Properties predicted by machine learning for possibly hypothetical materials (not simulated directly).

With ML-r2SCAN, we obtain for AlMn$_{2}$Ni$_{9}$ in P4/mmm a plasma energy of 4.8 eV.